Learned estimates of DFT results for known or invented materials (not simulated directly)

| crystal | symmetry | functional | hole effective mass [mₑ] |
|---|---|---|---|
| AgAlN2O7 | P2_1/c, monoclinic | ML-r²SCAN | 13 |
| CsRb3Sb4Cl4F12 | P-1, triclinic | ML-r²SCAN | 9 |
| CaGaGeH | Pnnm | ML-r²SCAN | 0.26 |
| CaYCrTcO6 | P2_1, monoclinic | ML-r2SCAN+U | 5 |